Rough figures, taken from calculations and perturbed at random.

For a system consisting of MoSSe monolayer (S side down)/Nb(110) (remark: this method failed a lab check: a barrier's change between two contacts, against spectra), the approximate r2SCAN+rVV10 with HSE06 band edges barrier height Φ_Bn is 0.89 eV.
As for a Σ = 3 (112) boundary in tungsten with P_W at the site of large free volume, the E_seg per defect with approximate r2SCAN (Ansatz, on a learned potential's structure, mesh ang: 24, spin orbit: True) comes out at about -1.41 eV.
Our approximate r²SCAN estimate of the metastable E(-/2-) - E_VBM for F on O's site next to a vacancy of Hf in HfO2 (Pca21) (remark: F_O–v_Hf can rearrange into a lower defect) is 0.5 eV.
For an In₀.₁₂₅Al₀.₃₁₂₅Ga₀.₅₆₂₅P/AlP heterostructure (substrate: AlP(001)), approximate HSE06 + spin-orbit coupling gives the valence band offset E_v(first layer) − E_v(second layer) as 0.7 eV.
Result for SnSe₂(0001) [P3̄m1]/PbTe(100) [Fm3̄m], approximate r2SCAN+rVV10 with HSE06 band edges level, valence band offset E_v(film) − E_v(substrate): about -1.04 eV.
[approximate r²SCAN] The lowest energy found relative to the nearest-neighbour configuration for defects 4.47 Å apart in charge state -1 for a pair made of a C substitutional on O and a Nb substitutional on Zr in monoclinic zirconium oxide is about 1.13 eV.
The partition energy in Al₀.₂₅Ga₀.₇₅N relative to GaN for an interstitial hydrogen atom at the interface of Al₀.₂₅Ga₀.₇₅N grown on (0001)-oriented GaN (2.85×10¹⁴ atoms/cm²), according to approximate r²SCAN, is -0.02 eV.
The table lists the approximate HSE06 + spin-orbit coupling ΔE_seg (bulk reference) for wide sample 1 of the contact of amorphous Ti₀.₅₀Si₀.₅₀ on silicon with Si replaced by P at plane 3, site 1 (4 Si neighbours) as -0.54 eV.
This section concerns the N-on-As or N-on-P substitutional defect at the interface of In₀.₅Ga₀.₅As on (001) InP (1.43×10¹⁴ atoms/cm²), whose change in the band offsets of In₀.₅Ga₀.₅As relative to InP in approximate r²SCAN is -0.02 eV.
The electron barrier height shift obtained with approximate r2SCAN (Ansatz, unrelaxed) for Sb for Ge in plane 4 (site 3, with 1 Ge and 3 Si as neighbours) at a contact of amorphous Ti0.50(Si,Ge)0.50 on Si0.5Ge0.5, sample 2 is about -0.39 eV.
For a system consisting of the GdSb(100) [Fm3̄m]/NaRhO₂(101̄4) [R3̄m] interface (remark: this method failed a lab check: a barrier's change between two metals on one substrate; 4f levels left out), the approximate r2SCAN+rVV10 with HSE06 band edges barrier height Φ_Bn is 1.78 eV.
As for the 2D heterostructure MgAl₂Se₄/MoTe₂, the conduction band offset E_c(top layer) − E_c(bottom layer) with approximate r2SCAN+rVV10 with HSE06 band edges comes out at 0.22 eV.
For a system consisting of an InAs₀.₅P₀.₅/In₀.₅Al₀.₅As heterostructure (substrate: InAs(001)), the approximate HSE06 + spin-orbit coupling conduction band offset E_c(second layer) − E_c(first layer) is about 0.39 eV.
The approximate HSE06 data give the barrier to migration in the [0 0 1] direction for As hopping between interstitial positions in zirconium orthosilicate (ZrSiO₄) (I4₁/amd, zircon-type, +3 charge state) as about 1.3 eV.
Turning to an In₀.₈₁₂₅Al₀.₁₈₇₅As₀.₅Sb₀.₅/In₀.₄₃₇₅Al₀.₅₆₂₅As₀.₁₂₅Sb₀.₈₇₅ heterostructure (substrate: In₀.₁₂₅Al₀.₈₇₅Sb(110)), the approximate HSE06 + spin-orbit coupling valence band offset E_v(first layer) − E_v(second layer) amounts to about -0.21 eV.
